# Values estimated by a neural network for known or invented materials

At the ML-r2SCAN+D4 level, BaMg2MnH8 (P-3m1) shows a bulk modulus of 51.8 GPa.
At the ML-r2SCAN meta-GGA level, V3AlC2 (P-3m1) (remark: without LO-TO splitting) shows a highest zone-center phonon of 723 cm⁻¹.